Output of a DFT surrogate (not simulated directly):

With ML-r2SCAN with HSE06's shift, we obtain for non-crystalline 21.2Y₂O₃–37.6TiO₂–25.5HfO₂–15.8ZrO₂ (mol%) (remark: a learned potential made the glass; this method failed a lab check) an estimated band gap energy by the Tauc method of 4.45 eV.

With ML-r2SCAN with HSE06's shift, we obtain for amorphous Si58B32Li10 oxide (remark: a learned potential made the glass; this method failed a lab check) an estimated band gap energy by the Tauc method of 7.80 eV.

Calculations on amorphous B71Mg18Si11 oxynitride with 40% N with ML-r2SCAN with HSE06's shift (remark: a learned potential made the glass; this method failed a lab check) yield an estimated band gap energy by the Tauc method of 5.20 eV.

Calculations on amorphous As48Zn6Te46 with ML-r2SCAN with HSE06's shift (remark: a learned potential made the glass; this method failed a lab check) yield an estimated band gap energy by the Tauc method of 0.72 eV.

Calculations on non-crystalline Ge₄₁Si₂₉S₁₇Se₁₃ with ML-r2SCAN with HSE06's shift (remark: a learned potential made the glass; this method failed a lab check) yield an estimated band gap energy by the Tauc method of 0.94 eV.

With ML-r2SCAN with HSE06's shift, we obtain for amorphous Hf48O40Ge12 oxide (remark: a learned potential made the glass; this method failed a lab check) an estimated band gap energy by the Tauc method of 5.32 eV.

With ML-r2SCAN with HSE06's shift, we obtain for non-crystalline 63.9HfO₂–20.4Y₂O₃–15.6Sc₂O₃ (mol%) (remark: a learned potential made the glass; this method failed a lab check) an estimated band gap energy by the Tauc method of 5.47 eV.

Calculations on non-crystalline Sc₀.₆₁Al₀.₃₉O₁.₁₈₆N₀.₂₀₉ with ML-r2SCAN with HSE06's shift (remark: a learned potential made the glass; this method failed a lab check) yield an estimated band gap energy by the Tauc method of 4.43 eV.

Calculations on non-crystalline 44.9Sc₂O₃–55.1HfO₂ (mol%) with ML-r2SCAN with HSE06's shift (remark: a learned potential made the glass; this method failed a lab check) yield an estimated band gap energy by the Tauc method of 5.43 eV.

With ML-r2SCAN with HSE06's shift, we obtain for non-crystalline 50.4Al₂O₃–26.5Bi₂O₃–23WO₃ (mol%) (remark: a learned potential made the glass; this method failed a lab check) an estimated band gap energy by the Tauc method of 3.93 eV.

Calculations on non-crystalline Si₀.₈₁Zr₀.₁₉O₁.₁₀₆N₀.₅₉₆ with ML-r2SCAN with HSE06's shift (remark: a learned potential made the glass; this method failed a lab check) yield an estimated band gap energy by the Tauc method of 4.00 eV.

With ML-r2SCAN with HSE06's shift, we obtain for non-crystalline Si₀.₆₇Al₀.₂₄Y₀.₀₉O₁.₂₂₃N₀.₄₀₈ (remark: a learned potential made the glass; this method failed a lab check) an estimated band gap energy by the Tauc method of 5.37 eV.